Estimates, from a fitted model

For each compound: ML-estimated thermal conductivity [W/mK]; ML-estimated atomic volume Ω [Å³]; ML-estimated formation enthalpy [eV/atom]; ML-estimated volume modulus [GPa]
Zn0.81Sn0.19S: 1.47, 21.2, -0.85, 52
MgIrF6: 2.98, 12.69, -2.44, 22.6
BaTe2Se2O11: 1.68, 15.26, -1.40, 40.6
Ba0.75Ge0.25Cu2S2: 0.71, 19.71, -0.94, 61
Gd0.1Nd0.9TaO4: 2.51, 13.13, -3.53, 162
K2PdBr4Cl2: 0.75, 28.9, -1.18, 15.6
ReGe3Pd4: 8.4, 14.97, -0.37, 158
GaSi3AgSe8: 0.72, 24.9, -0.57, 33.9